Rough figures, taken from calculations and perturbed at random

With approximate HSE06, we obtain for one N atom in place of a host O atom and a vacancy left by a missing O atom on neighbouring sites in bixbyite Y2O3 a position of the +1/0 level above the VBM of 3.09 eV.
With approximate HSE06, we obtain for W on Hf's site in monoclinic HfO2 (space group P21/c) a 0/-1 ionization level above the VBM of 4.94 eV.
Calculations on the Cl_S substitutional defect directly beside the F_S substitutional defect in 2H-MoS2 (space group P63/mmc) with approximate HSE06 yield a +1/0 charge-state transition energy above the VBM of 0.79 eV.
With approximate HSE06, we obtain for the N_O-F_i pair in InGaZnO4 (space group P2/m) (an ordered alloy) (remark: N_O–F_i can rearrange into a lower defect) a -1/-2 level, VBM-referenced of 1.78 eV.
With approximate HSE06, we obtain for an extra F atom between lattice sites paired with Be on the Si sublattice at nearest-neighbour distance in 4H-SiC (remark: the host may rearrange around Be_Si–F_i(+1); Be_Si–F_i can rearrange into a lower defect) a location of ε(+1/0) above the valence band edge of 0.13 eV.
With approximate HSE06, we obtain for a nearest-neighbor pair of an O vacancy and Ca on the Al site in α-Al2O3 a +1/0 level relative to the VBM of 3.42 eV.
Calculations on a vacancy of B next to a vacancy of N in bulk hexagonal BN with approximate HSE06 (remark: the host may rearrange around v_B–v_N(+1)) yield an energy of the +1/0 transition above the valence band top of 0.09 eV.
Calculations on Y on the Zr sublattice as a nearest neighbour of a single Si atom replacing Zr in monoclinic ZrO2 (space group P21/c) with approximate HSE06 (remark: some electrons of Si_Zr–Y_Zr(-3) may be the host's own) yield a transition level above valence band (-1/-3) of 5.23 eV.
Calculations on a nearest-neighbor pair of a missing Cu atom and a vacancy on the Cu site in cuprite Cu2O with approximate HSE06 (remark: the host may rearrange around v_Cu–v_Cu(-1)) yield a ε(-1/-2) above the valence band maximum of 1.07 eV.
Calculations on a V_N vacancy in Si2N2O (space group Cmc21) with approximate HSE06 (remark: v_N can rearrange into a lower defect) yield a ε(-1/-2) above the valence band maximum of 5.86 eV.
With approximate HSE06, we obtain for a complex of the Sn vacancy and a H_i interstitial in rutile SnO2 (remark: v_Sn–H_i(+1) can rearrange into a lower defect; the host may rearrange around v_Sn–H_i(+1); the host may rearrange around v_Sn–H_i(0); v_Sn–H_i can rearrange into a lower defect) an energy of the +1/0 transition above the valence band top of 1.51 eV.
Calculations on Ca substituting for La next to N on the O site in rhombohedral LaAlO3 with approximate HSE06 (remark: the host may rearrange around Ca_La–N_O(+1)) yield a transition level above valence band (+2/+1) of 1.92 eV.
With approximate HSE06, we obtain for the nearest-neighbour pair of one Ga atom in place of a host Si atom and Ga on the Si sublattice in SiGe, ordered as zinc blende (the real alloy is random) a 0/-1 ionization level above the VBM of 0.11 eV.
Calculations on the F_O-V_Ga complex in monoclinic Ga2O3 with approximate HSE06 yield a transition level above valence band (+1/0) of 1.06 eV.
With approximate HSE06, we obtain for Ti at a site normally held by Mg with the O vacancy as its nearest neighbour in rock-salt MgO a location of ε(0/-1) above the valence band edge of 6.74 eV.
With approximate HSE06, we obtain for the Mg_Sc-V_O pair in bixbyite Sc2O3 a thermodynamic +1/0 level above the valence band of 4.11 eV.
With approximate HSE06, we obtain for an O atom occupying a N site in β-Si3N4 (remark: the host may rearrange around O_N(-1)) a ε(+1/-1) − E_V of 4.19 eV.
With approximate HSE06, we obtain for a V_Si vacancy in Si-I a (0/-1) level measured from the valence band maximum of 0.24 eV.
Calculations on a complex of a vacancy on the O sublattice and Ga on the Zn sublattice at nearest-neighbour separation in wurtzite ZnO with approximate HSE06 yield a +3/+1 level relative to the VBM of 1.3 eV.
Calculations on a nearest-neighbor pair of Zn substituting for Ga and C on the Ga site in wurtzite GaN (space group P63mc) with approximate HSE06 yield a thermodynamic charge transition level (+1/0) from the valence band of 0.53 eV.
With approximate HSE06, we obtain for the O vacancy paired with the O vacancy in zircon-type HfSiO4 a thermodynamic charge transition level (-2/-3) from the valence band of 6.76 eV.
With approximate HSE06, we obtain for a nitrogen interstitial beside a germanium atom occupying an aluminum site in wurtzite AlN a (+2/+1) level measured from the valence band maximum of 0.91 eV.
Calculations on the Se vacancy next to an extra, interstitial H atom in bulk 2H-WSe2 with approximate HSE06 yield a transition level above valence band (0/-1) of 0.9 eV.
Calculations on fluorine at an oxygen site next to magnesium in place of one silicon atom in α-quartz SiO2 (space group P3221) with approximate HSE06 (remark: the host may rearrange around F_O–Mg_Si(+2); the host may rearrange around F_O–Mg_Si(+1)) yield a transition level for +2/+1 relative to the VBM of 0.58 eV.
Calculations on a vacant Ti site beside a missing O atom in rutile (TiO2) with approximate HSE06 (remark: sensitive to the host's soft mode; the host may rearrange around v_O–v_Ti(+2); a lower state of v_O–v_Ti(+2) may be missing; the host may rearrange around v_O–v_Ti(+1)) yield a +2/+1 charge-state transition energy above the VBM of -0.26 eV.
Calculations on Si occupying one B site and one Si atom in place of a host B atom side by side in zinc-blende BAs with approximate HSE06 yield a +1/0 charge-state transition energy above the VBM of 1.5 eV.
Calculations on substitutional Y on the Ge site and F occupying one O site side by side in α-quartz GeO2 (space group P3121) with approximate HSE06 yield a +1/0 ionization level above the VBM of 1.12 eV.